Formula	Symmetry	Case	Functional	Remark	Result
Ag2MgSiSe2S2	C2	(010) surface	ML-r²SCAN+rVV10	-	ionization energy 5.82 eV
AlSb/In0.25Al0.75As on InP(001)	-	-	ML-HSE06+SOC	this method failed a lab check	electron barrier from the first layer into the second -0.09 eV
Co3TiB8	P6/mmm	-	ML-r²SCAN, quasi-harmonic to first order	-	mean linear thermal expansion at 300 K by r2SCAN 7.2 10⁻⁶/K
interface of InGaAs (62.5% In) with Al0.625Ga0.375As0.4375Sb0.5625, pseudomorphic on InAs0.6875P0.3125(110)	-	-	ML-HSE06+SOC	this method failed a lab check	hole barrier from the first layer into the second -0.14 eV
interface of AlAsSb (50% Sb) with InGaP (37.5% In), pseudomorphic on InP(001)	-	-	ML-HSE06+SOC	this method failed a lab check	hole barrier from the first layer into the second 0.16 eV
SW2P3	P-6m2	(11-22) surface	ML-r²SCAN	-	surface energy 1.42 J/m2
Fm-3m Ir2P(100) on Cmcm LaRh(010)	-	-	ML-r²SCAN+rVV10	this method failed a lab check	work of separation 3.59 J/m²
a-Ge2Ta2O9/1L-MoS2 interface	-	-	ML-r²SCAN with hybrid band edges	a learned potential made the glass; this method failed a lab check	electron barrier 1.27 eV
Ag2ZnGeSeS3	Cm	-	ML-r²SCAN	-	mean lattice thermal conductivity with one isotope of each element at 300 K by the Boltzmann equation in r2SCAN 0.89 W/(m K)
C10H14MnO12	C2/c	-	ML-r²SCAN+U, with HSE06's ε∞	-	static dielectric constant 4.90
Ti2CN	I41/amd	(100) surface	ML-r²SCAN	-	surface energy 1.62 J/m2
bismuth	R-3m	Co at infinite dilution	ML-r²SCAN+rVV10	-	heat of solution from its element 2.28 eV
AgOs on amorphous Al2O3	-	-	ML-r²SCAN	a learned potential made the glass; this method failed a lab check	effective work function 4.08 eV
Rb2AlTl3Ni4F25	C2	-	ML-r²SCAN+U and HSE06	-	electronic permittivity 2.65
amorphous SiO2/HfO2 with an oxide layer of 75% Ag and 25% Mg	-	-	ML-r²SCAN	a learned potential made the glass; this method failed a lab check; the HfO2 is largely crystalline	threshold shift -0.859 V
non-crystalline Ta11Si10.7Hf9.8O68.5	-	-	ML-r²SCAN with HSE06's shift	a learned potential made the glass; this method failed a lab check	predicted Tauc gap 5.09 eV
non-crystalline germanium-antimony-tellurium-selenium (30 at.% Ge, 8 at.% Sb, 22 at.% Te and 40 at.% Se)	-	-	an ML model of a learned potential	-	density 4.78 g/cm³
C9H5As	P-1	-	ML-r²SCAN+rVV10	-	hole mass 5.3 m_e
CZGS	Pmn2_1	-	ML-r²SCAN	without LO-TO splitting	highest zone-center phonon frequency 389 cm-1
TaTl4SbF14	Cm	-	ML-r²SCAN	-	mean electron effective mass 2.16 m_e
RbYS2	P6_3/mmc	-	ML-r²SCAN and r²SCAN+rVV10	-	static dielectric constant 10.5
crystalline HfWN2/a-HfO2, with 2 interfacial O atoms per nm²	-	-	ML-r²SCAN	a learned potential made the glass	unrelaxed work of separation 4.21 J/m²
potassium metaantimonate	C2/m	-	ML-r²SCAN	-	electronic permittivity by r2SCAN 3.03
amorphous As80Sc20 oxide	-	-	ML-r²SCAN	a learned potential made the glass	formation energy -2.15 eV/atom
Yb8Pd3Ge4N5	Immm	-	ML-r²SCAN	-	plasma frequency 1.49 eV
La11Rh2Se6S (001) surface	P4/mbm	-	ML-r²SCAN	-	surface energy 0.63 J/m2
Hg3HfTe2Cl6	P-3m1	-	ML-HSE06	-	predicted band gap 3.64 eV
rhenium	P6_3/mmc	Y at infinite dilution	ML-r²SCAN	-	heat of solution from its element 2.71 eV
Ba3(PO4)2	R-3m	Ba vacancy, in the growth that favours it most	ML-r²SCAN with HSE06 band edges	further charges may be stable	formation energy with Fermi level in mid gap -1.40 eV
potassium chromate(VI)	C2/m	(31-1) face, from the bulk band edges	ML-HSE06	-	ionization energy 7.73 eV
PbTiO3/BaSnO3 on BiScO3(001)	-	-	an ML model of a dielectric-dependent hybrid+SOC	this method failed a lab check	hole barrier from the first layer into the second 1.67 eV
Cu3TaTe3S	R3m	-	ML-r²SCAN	without LO-TO splitting	highest zone-center phonon frequency 383 cm-1